Learned estimates of DFT results for known or invented materials:

compound; symmetry; system; theory; remark; result
a-As₂₂Sb₁₂Ga₇Se₅₉; -; -; ML-r2SCAN+rVV10; a learned potential made the glass; formation energy relative to the pure elements -0.17 eV per atom
Co10SiAu; Cmcm; Co and Si on each other's sites, charge: 0; ML-DFT (r2SCAN); -; energy required to interchange two atoms on nearby lattice sites -0.09 eV
neodymium arsenate; Cmmm; -; ML-DFT (r2SCAN); -; electronic part of the relative permittivity at the r²SCAN level 4.17
ZrSr₂Ge₄O₁₂; P4/nbm; -; ML-HSEsol; -; estimated band-gap energy 5.28 eV
Al₂ScLa₃O₉(11-22) surface; P-3m1; -; ML-DFT (r2SCAN); -; valence band maximum below the vacuum level 5.94 eV
Cs2Rb2MgCdBi2Sb2; P21; at 300 K; ML-r2SCAN+rVV10; -; isotopically pure κph 0.38 W/(m·K)
chalcopyrite Ga₀.₅Al₀.₅N; -; substitutional S on the N site (S(N)), in the growth limit that most favours this defect; ML-r2SCAN with HSE06 band edges; further charges may be stable; ΔHf (EF = E_VBM + Eg/2) 1.60 eV
Sn₂Ti₅C₃; R-3m; -; ML-DFT (r2SCAN); -; estimated band-gap energy 0.00 eV